Estimates, from a fitted model

For each compound: ML-estimated Debye temperature [K]; ML-estimated thermal conductivity [W/mK]; ML-estimated melting point [K]
WPb3RuCoLaO12 296, 1.2, 1305
CuGeB2O6 625, 7.9, 1334
K4As9.89Ge2.11 200, 1.2, 863
Ba0.92Ni4Sb6.27Sn5.73 269, 17, 1076
RhScPd2Sb2 (rhodium scandium palladium antimonide) 238, 8, 1430
NaBaO14S4 297, 1.1, 661
Mo5P2.3B0.7 474, 14, 2110
V0.6Nb19.8Ru5.7Ge3.9 (vanadium niobium ruthenium germanide) 406, 12, 2130
Sm-Pd-Ga compound SmPd2Ga 221, 18, 1469
Sr0.66Ba0.34TiO3 480, 4.3, 2046
Ru5SnP (ruthenium tin phosphide) 313, 11, 1773
Yb-Sn-Pd compound YbSnPd 205, 15, 1447
TaB2Au5 200, 21, 1340
Re2TbSiC 335, 15, 2318
ErSeP 304, 2.3, 1823
In-Mg compound In0.8Mg0.2 (I4/mmm) 148, 59, 520